Throughout this document, values are a machine-learned model's estimates of what the named functional would produce, not calculations or measurements. Some random noise has been added.

The ML-hybrid DFT (HSE06) data give the total binding energy (fully separated minus clustered, neutral charge states throughout) for the vacancy-dopant cluster B2BiV in diamond cubic Si as 3.6 eV.
ML-hybrid DFT (HSE06) predicts the binding energy of the complex (positive if bound) for neutral pair from neutral constituents for Cu on Si's site next to S on Si's site in zinc-blende SiGe (F-43m, an ordered alloy) to be 2.0 eV.
The ML-hybrid DFT (HSE06) data give the E_b (neutral defects, positive if bound) for H on Ge's site next to interstitial Ag in diamond-cubic Ge (Fd-3m) as 2.5 eV.
The ML-hybrid DFT (HSE06) data give the cluster binding energy (isolated neutral vacancy and dopants minus the neutral cluster) for a complex of one vacancy and three B on adjoining lattice sites in Ge as 0.4 eV.
ML-hybrid DFT (HSE06) puts the association energy for neutral defects (> 0 is attractive) for a Pd–Ag defect pair (Pd_Si–Ag_Si) in zinc-blende SiGe (ordered alloy) at 0.2 eV.
The ML-hybrid DFT (HSE06) total vacancy-dopant binding energy for a dopant-vacancy complex of composition BBe2V in silicon (Si) (remark: all defects neutral) is 3.55 eV.
For the Mnᵢ-N(Ge) complex in zinc blende SiGe (F4̄3m, ordered alloy), the ML-hybrid DFT (HSE06) complex binding energy for neutral defects (isolated defects minus complex) is 1.9 eV.
In the case of a vacant site bordered by one Sn in substitutional positions in diamond cubic Si (Fd-3m) with the H_i defect attached, the trapping energy (energy released when the neutral cluster binds one more neutral interstitial) from ML-hybrid DFT (HSE06) is about 2.21 eV.
The predicted pair binding energy (energy cost of separating the pair) for neutral pair from neutral constituents for In on Si's site next to interstitial Mn in zinc-blende SiGe (F-43m, an ordered alloy), using ML-hybrid DFT (HSE06), is 1.5 eV.
We consider a nearest-neighbor H_Si–Na_Ge pair in zinc-blende Si0.5Ge0.5 (ordered mixed crystal), for which the ML-hybrid DFT (HSE06) Eb for neutral defects (positive means attraction) is 2.4 eV.
Evaluating the E_bind for neutral defects (positive if bound) for the (Pt_i–Bi_Si) defect complex in diamond cubic elemental silicon with ML-hybrid DFT (HSE06) gives 0.37 eV.
Question: For a Cl(Ge)-Ga(Ge) pair in α-Ge, what is the binding energy (positive if they attract) (between neutral defects) in ML-hybrid DFT (HSE06)? Answer: about 1.2 eV.
